# Approximate values from a learned model (not first-principles results)

[ML-r²SCAN+rVV10] Si11H17BrO (space group C2): G = 4.74 GPa
[ML-r²SCAN with HSE06's shift] amorphous Na42Si29Al21Sn8 oxide (remark: a learned potential made the glass; this method failed a lab check): predicted Tauc gap energy E_T = 4.61 eV